Estimated by a model fitted to DFT

Q: What does surrogate HSE06 give for an interstitial Co atom complexed with an interstitial vanadium atom in baddeleyite-type hafnia (remark: shallow levels aren't counted)?
A: The (−1/−2) CTL above the VBM is 5.23 eV.

Task: estimate the estimated HSE06 result for the complex formed by a vanadium interstitial defect and zinc replacing tin in rutile tin dioxide (P4₂/mnm, No. 136).
Answer: binding energy (Zn_Sn⁻² + vanadiumᵢ⁺³ → (Zn_Sn–vanadiumᵢ)⁺¹, positive if bound) 3.79 eV

Q: What does ML-estimated HSE06 give for a Li_i interstitial beside a Li_i interstitial in diamond cubic Si?
A: The E_B (neutral) is -0.03 eV.

Q: What does ML-predicted r2SCAN give for the As_O–V_O complex in the -1 charge state in Al2O3 (corundum)?
A: The energy barrier for diffusion (excluding formation) is 4.81 eV.

Q: What does ML-estimated HSE06 give for a complex of lutetium at a gallium site and an extra, interstitial gallium atom in wurtzite GaN (remark: shallow levels aren't counted)?
A: The transition level above valence band (+1/-1) is 3.08 eV.

Task: estimate the estimated HSE06 result for the Cl_i-Mn_i complex in 4H-SiC.
Answer: binding energy for Cl_i(-1) + Mn_i(0) → Cl_i–Mn_i(-1) 0.85 eV

Q: What does surrogate HSE06 give for substitutional Ca on the Ga site and Sn on the Ga sublattice side by side in beta-Ga2O3 (C2/m) (remark: shallow levels aren't counted)?
A: The distance of the +1/0 level below the conduction band is 3.7 eV.

Task: estimate the ML-HSE06 result for substitutional N on the O site immediately neighbouring As on the Ti sublattice in anatase (TiO2).
Answer: Fermi-level-dependent binding energy at the conduction band's bottom 0.24 eV

Q: What does ML-HSE06 give for Ga substituting for Si and the Hf_Si substitutional defect on neighbouring sites in β-Si3N4 (P63/m) (remark: shallow levels aren't counted)?
A: The transition level below conduction band (-1/-2) is 0.52 eV.

Q: What does ML-estimated HSE06 give for the first-neighbour pair formed by Te on the O sublattice and a single Sn atom replacing Zr in monoclinic ZrO2 (P21/c) (remark: shallow levels aren't counted)?
A: The transition level above valence band (+6/+4) is 0.59 eV.

Q: What does ML-HSE06 give for a complex of As in place of one Mo atom and C on the S site in bulk 2H-MoS2?
A: The stabilization energy of the pair in As_Mo(0) + C_S(0) → As_Mo–C_S(0) is 0.72 eV.

Q: What does surrogate HSE06 give for In on Ge's site next to a vacancy of Ge in rutile GeO2 (remark: shallow levels aren't counted)?
A: The +1/0 level relative to the VBM is 0.4 eV.